These calculated values have been blurred a little, so none is exact.

Approximate HSE06 + SOC puts the VBO (ZnTe relative to Zn$_{0.5625}$Cd$_{0.4375}$Se$_{0.5}$Te$_{0.5}$) for ZnTe/Zn$_{0.5625}$Cd$_{0.4375}$Se$_{0.5}$Te$_{0.5}$ on GaSb(001) at about 0.4 eV.
The short answer is that the approximate HSE06 + SOC VBO (CdS relative to Hg$_{0.4375}$Cd$_{0.5625}$S) for CdS/Cd$_{0.5625}$Hg$_{0.4375}$S on InP(110) is about -0.4 eV.
Within the approximate HSE06 + SOC approximation, the VBO (In$_{0.625}$Ga$_{0.375}$As relative to GaAs$_{0.6875}$Sb$_{0.3125}$) for In0.625Ga0.375As/GaAs0.6875Sb0.3125 on InP(001) takes the value -0.3 eV.
The approximate HSE06 + SOC prediction for the VBO (In$_{0.125}$Al$_{0.25}$Ga$_{0.625}$Sb relative to In$_{0.75}$Al$_{0.25}$As$_{0.75}$Sb$_{0.25}$) of In$_{0.125}$Al$_{0.25}$Ga$_{0.625}$Sb/In$_{0.75}$Al$_{0.25}$As$_{0.75}$Sb$_{0.25}$ on InAs(001) is about 0.26 eV.
For BaTiO$_3$/Ca$_{0.5}$Ba$_{0.5}$HfO$_3$ on Ba$_{0.5}$Ca$_{0.5}$HfO$_3$(001), we find the approximate dielectric-dependent hybrid + SOC VBO (BaTiO$_3$ relative to Ba$_{0.5}$Ca$_{0.5}$HfO$_3$) to be about 0.80 eV.
